Surrogate-model predictions

{"formula": "Fm-3m Co2MnGe(110) on P-6m2 MoC(10-10)", "xc": "ML-estimated r²SCAN+rVV10", "work of separation [J/m²]": 4.3}